Machine-learning estimates, not calculations

Within estimated hybrid DFT (HSE06), vacancy-assisted diffusion of substitutional N on Te sites in zincblende cadmium telluride (-1 charge state) is found to have a migration barrier of 1.99 eV.

Within estimated hybrid DFT (HSE06), the (La_In–Co_i) defect complex in bixbyite indium oxide (remark: shallow levels aren't counted) is found to have a (+3/+2) triple donor level above the valence band of 0.75 eV.

Within ML-predicted hybrid DFT (HSE06), the (Mg_Hf–Se_O) defect complex in monoclinic hafnium oxide is found to have an E_bind for Fermi energy at the conduction band edge (energy released on pairing) of 0.78 eV.

The (Ge_Si–Na_Si) defect complex in zircon (ZrSiO4) was studied in estimated hybrid DFT (HSE06), where its E_bind for Ge_Si⁰ + Na_Si⁻¹ → (Ge_Si-Na_Si)⁻¹ (energy released on pairing) equals 0.21 eV.

The (Mg_Zr–P_Zr) defect complex in ordered Hf0.5Zr0.5O2 (Pc, #7) (alloy in an ordered configuration) was studied in ML-hybrid DFT (HSE06) (remark: shallow levels aren't counted), where its (-3/-5) transition level above the valence band equals 5.22 eV.

The (Si_As–Y_Ga) defect complex in cubic gallium arsenide was studied in ML-predicted hybrid DFT (HSE06), where its E_bind for Fermi energy at the valence band edge (energy released on pairing) equals 0.13 eV.

Within ML-hybrid DFT (HSE06), Ag on W's site next to P on Se's site in 2H-WSe2 (P63/mmc) is found to have an E_bind for neutral pair from neutral constituents (energy released on pairing) of 0.8 eV.

The (Bi_Si–Mg_Si) defect complex in diamond cubic silicon was studied in ML-hybrid DFT (HSE06) (remark: shallow levels aren't counted), where its (0/-1) acceptor level below the conduction band equals 0.8 eV.

Within estimated hybrid DFT (HSE06), the (Li_Ga–O_i) defect complex in beta-gallium oxide (C2/m, #12) (remark: shallow levels aren't counted) is found to have a (+1/0) donor level below the conduction band of 2.94 eV.

Within ML-hybrid DFT (HSE06), the (Sc_Si–H_i) defect complex in hafnon (hafnium silicate) (remark: shallow levels aren't counted) is found to have a (0/-2) transition level below the conduction band of 2.06 eV.

Within ML-estimated DFT (r2SCAN), Fe migration by the vacancy mechanism in GeO2 (P42/mnm) (rutile, on Ge's site, paired with a vacancy of Ge, charge 0) is found to have a migration barrier of 2.97 eV.

The (Br_Si–Va_Si) defect complex in 3C-silicon carbide was studied in surrogate hybrid DFT (HSE06), where its E_bind for Fermi energy at the conduction band edge (energy released on pairing) equals 1.75 eV.

Migration of the Ru interstitial in anatase titanium dioxide (+3 charge state) was studied in ML-estimated hybrid DFT (HSE06), where its migration barrier equals 1.48 eV.

The (Ge_Si–Y_Si) defect complex in α-quartz silica (P3_221, #154) was studied in ML-predicted hybrid DFT (HSE06), where its E_bind for neutral pair from neutral constituents (energy released on pairing) equals 0.16 eV.

The (Ta_Ga–Fe_i) defect complex in alpha-gallium nitride was studied in ML-hybrid DFT (HSE06), where its E_bind for Ta_Ga⁰ + Fe_i⁰ → (Ta_Ga-Fe_i)⁰ (energy released on pairing) equals 0.65 eV.

Within ML-predicted DFT (r2SCAN), migration of the Mo interstitial in θ-alumina (+3 charge state) is found to have a migration barrier of 1.6 eV.

The (Mg_La–Na_La) defect complex in A-lanthanum oxide was studied in estimated hybrid DFT (HSE06) (remark: shallow levels aren't counted), where its (-1/-3) transition level above the valence band equals 1.42 eV.

Within ML-estimated hybrid DFT (HSE06), the (As_Sn–Va_O) defect complex in alpha-tin monoxide is found to have an E_bind for neutral pair from neutral constituents (energy released on pairing) of 0.54 eV.

The (Zr_Zn–Fe_i) defect complex in wurtzite zinc oxide (P6_3mc, #186) was studied in ML-predicted hybrid DFT (HSE06), where its E_bind for Zr_Zn⁺² + Fe_i⁰ + e⁻ → (Zr_Zn-Fe_i)⁺¹ (energy released on pairing) equals 0.08 eV.

The (Se_As–Si_B) defect complex in cubic boron arsenide was studied in estimated hybrid DFT (HSE06), where its E_bind for neutral pair from neutral constituents (energy released on pairing) equals 1.01 eV.

Within ML-estimated hybrid DFT (HSE06), the (S_Se–Ta_Zn) defect complex in zincblende zinc selenide (F-43m, #216) (remark: shallow levels aren't counted) is found to have a (+1/0) donor level above the valence band of 2.18 eV.

The (Na_Si–Se_N) defect complex in Si2N2O (disilicon dinitride oxide) (Cmc2_1, #36) was studied in estimated hybrid DFT (HSE06), where its E_bind for Na_Si⁰ + Se_N⁺¹ → (Na_Si-Se_N)⁺¹ (energy released on pairing) equals 1.81 eV.

Within surrogate hybrid DFT (HSE06), the (Va_O–Va_Zr) defect complex in m-zirconia is found to have an E_bind for Va_O⁺² + Va_Zr⁻⁴ → (Va_O-Va_Zr)⁻² (energy released on pairing) of 3.08 eV.

Within ML-predicted hybrid DFT (HSE06), the (W_Mo–Mo_i) defect complex in 2H-molybdenum disulfide (P6_3/mmc, #194) is found to have an E_bind for neutral pair from neutral constituents (energy released on pairing) of 0.2 eV.